Q: What does ML-DD-RSH-CAM give for a H_i center in KNb3O8 (No. 63) (remark: further charges may be stable)?
A: The E(+/0) - E_VBM is 4.89 eV.

Task: estimate the ML-r²SCAN+rVV10 with HSE06 band edges result for P63/mmc CaIn2P2(10-10) on R-3m BaSiF6(10-10).
Answer: VBM of CaIn2P2 relative to BaSiF6 7.04 eV

Q: What does ML-DFT (r2SCAN) give for C4H8Cl3NO (No. 9)?
A: The ε(0) is 4.14.

Task: estimate the ML-r²SCANh result for Nd2Ti3O8Cl2 (No. 60) (remark: without LO-TO splitting).
Answer: maximum zone-center phonon frequency (no LO-TO splitting) 908 cm⁻¹

Task: estimate the ML-DFT (r2SCAN) result for Sr4PtN (C2/c).
Answer: enthalpy of formation -0.60 eV atom⁻¹

Task: estimate the ML-HSE06+D3 result for SnHfO2 (No. 187).
Answer: predicted VBM–CBM gap 0.00 eV

Task: estimate the ML-r²SCAN+rVV10 result for the (011) surface of NaWSbO6 (No. 74).
Answer: valence band maximum below the vacuum level 5.91 eV

Q: What does ML-r²SCAN+U and HSE06 give for K2CrI5 (No. 71)?
A: The ε∞ is 4.28.

Q: What does ML-DFT (r2SCAN) give for Ba3Bi on an a-Al2O3 substrate (remark: a learned potential made the glass; this method failed a lab check)?
A: The metal gate effective work function is 3.21 eV.

Task: estimate the ML model of the study of a defect (r²SCAN, against HSE06's band edges) result for interstitial Cu in Zn3BN3 (P63/mmc) (remark: further charges may be stable).
Answer: E_form (mid-gap Fermi level, growth conditions favoring the defect) 1.78 eV

Q: What does ML-r²SCAN+rVV10 give for orthorhombic IrGe(011)/rhombohedral MgPdF6(01-12) (remark: this method failed a lab check)?
A: The work of separation is 1.53 J/m².

Q: What does ML-r²SCAN+rVV10 give for rhombohedral GeTe(11-20)/orthorhombic CsS(101), fit 3 (remark: this method failed a lab check)?
A: The work of separation is 0.30 J/m².

Q: What does ML-DFT (r2SCAN) give for Ca6Zn5Ga10Cu11 (P42/n)?
A: The enthalpy of formation is -0.29 eV atom⁻¹.

Task: estimate the ML-r²SCAN+rVV10 result for P42/mnm SnO2(100) on Ibam Ba2ZnSb2(011) (remark: this method failed a lab check).
Answer: work of separation 1.27 J/m²

Task: estimate the ML-r²SCAN+rVV10 with HSE06 band edges result for rhombohedral NaHoS2(10-11) on a rhombohedral GeTe(11-20) substrate, fit 2 (remark: 4f levels left out).
Answer: VBM of NaHoS2 relative to GeTe -1.78 eV

Task: estimate the ML-HSE06+SOC result for the InxGa1−xN (x = 0.1875)/InxAl1−xN (x = 0.1875) heterojunction on a (10−10) In0.125Al0.875N substrate (remark: this method failed a lab check).
Answer: CBM of In0.1875Al0.8125N relative to In0.1875Ga0.8125N 0.73 eV